Task: estimate the ML-r2SCAN meta-GGA result for orthorhombic PdAu2In6 (Immm, #71).
Answer: formation energy -0.3 eV per atom

Task: estimate the ML-r2SCAN meta-GGA result for KNp2O6 (P21/m).
Answer: formation energy -3.0 eV per atom

Task: estimate the ML-r²SCAN+U result for RhIrTa2O8 (Imm2).
Answer: formation energy -2.2 eV per atom

Task: estimate the ML-r2SCAN meta-GGA result for orthorhombic Y5MgPd6 (Immm, #71).
Answer: formation energy -0.8 eV per atom